Estimated by a model fitted to DFT

{"compound": "CaHCl(001) covered by VB2(10-12)", "method": "estimated r2SCAN+rVV10", "remark": "this method failed a lab check: work of separation", "work of separation [J/m²]": 0.49}
{"compound": "SnO2(100) covered by ScPt(110)", "method": "estimated r2SCAN+rVV10", "remark": "this method failed a lab check: work of separation", "work of separation [J/m²]": 3.36}
{"compound": "Mo(100) covered by TiB2(0001)", "method": "estimated r2SCAN+rVV10", "work of separation [J/m²]": 5.53}
{"compound": "Cmcm ZrSi(001) on C2/c Nb2O5(100)", "method": "estimated r2SCAN+rVV10", "remark": "this method failed a lab check: work of separation", "work of separation [J/m²]": 2.12}
{"compound": "I4/mcm Ta2Ni(110) on Im-3m Nb(110)", "method": "estimated r2SCAN+rVV10", "work of separation [J/m²]": 4.81}
{"compound": "TmIn3(100) covered by TaS3(10-2)", "method": "estimated r2SCAN+rVV10", "work of separation [J/m²]": 1.52}
{"compound": "Ta6S(100) covered by ScB12(110)", "method": "estimated r2SCAN+rVV10", "work of separation [J/m²]": 4.98}
{"compound": "SrZn2As2(0001) covered by Fe2B(001)", "method": "estimated r2SCAN+rVV10", "remark": "this method failed a lab check: work of separation", "work of separation [J/m²]": 2.2}